Machine-learning estimates, not calculations

Q: What does ML-predicted HSE06 give for Mg on Zr's site next to a vacancy of Zr in monoclinic ZrO2?
A: The binding energy associated with Mg_Zr(0) + v_Zr(0) → Mg_Zr–v_Zr(0) is 1.14 eV.

Q: What does ML-estimated HSE06 give for F on the C sublattice immediately neighbouring the Sc_C substitutional defect in 4H-SiC (remark: shallow levels aren't counted)?
A: The position of the +4/+3 level above the VBM is 0.1 eV.

Q: What does surrogate HSE06 give for Be in interstitial configuration [0] in SiO2 (space group P3221) (α-quartz)?
A: The migration enthalpy is 1.26 eV.

Task: estimate the surrogate HSE06 result for C on O's site next to Mn on Hf's site in monoclinic HfO2.
Answer: complex binding energy for total charge -3 0 eV

Task: estimate the ML-HSE06 result for Ru occupying one Si site adjacent to the Ga-on-Si substitution in silicon.
Answer: binding energy of the complex formed via Ga_Si(-1) + Ru_Si(+2) → Ga_Si–Ru_Si(+1) 1.21 eV

Task: estimate the ML-estimated HSE06 result for the W-on-Al substitution adjacent to Ga occupying one Al site in α-Al2O3 (remark: shallow levels aren't counted).
Answer: ε(+1/0) − E_V 5.21 eV

Q: What does estimated r2SCAN give for the +1 state of the interstitial F atom in Ge (space group Fd-3m) (diamond-cubic)?
A: The migration enthalpy is 1.16 eV.

Task: estimate the estimated HSE06 result for a complex of a Nb_In substitution and a Li interstitial in bixbyite In2O3.
Answer: binding energy with pair and constituents neutral -0.61 eV